Predictions of a model fitted to DFT for materials that may not exist (not first-principles results).

ML-r2SCAN with HSE06 band edges predicts that FeZn13 on silicon(111), with segregated La (remark: this method failed a lab check) has an electron barrier of 0.39 eV.

ML-r2SCAN with HSE06 band edges predicts that Hf5Si3 on 3C-SiC(001) (remark: this method failed a lab check) has an electron barrier of 0.42 eV.

ML-r2SCAN with HSE06 band edges gives ScNiSi on AlGaN2(000-1) (remark: this method failed a lab check) an electron barrier of 1.86 eV.

ML-r2SCAN with HSE06 band edges gives PdGa5 on 6H-SiC(000-1) (remark: this method failed a lab check) an electron barrier of 2.30 eV.

ML-r2SCAN with HSE06 band edges predicts that lanthanum hexaboride on silicon(111), with segregated Ga (remark: this method failed a lab check) has an electron barrier of 0.60 eV.

ML-r2SCAN with HSE06 band edges gives Re3B on gallium nitride (000-1) (remark: this method failed a lab check) an electron barrier of 0.60 eV.

ML-r2SCAN with HSE06 band edges predicts that ZrNi3 on SiGe(110) (remark: this method failed a lab check) has an electron barrier of 0.58 eV.

ML-r2SCAN with HSE06 band edges gives V3Pd on gallium nitride (000-1) (remark: this method failed a lab check) an electron barrier of 1.09 eV.